compound, functional, remark, work of separation [J/m²]
bilayer InSiSe3, ML-r2SCAN+rVV10, this method failed a lab check, 0.251
bilayer LiInP₂Se₆, ML-r2SCAN+rVV10, this method failed a lab check, 0.246
bilayer MoCu₂Te₄, ML-r2SCAN+rVV10, this method failed a lab check, 0.344
bilayer LaSe3, ML-r2SCAN+rVV10, this method failed a lab check, 0.343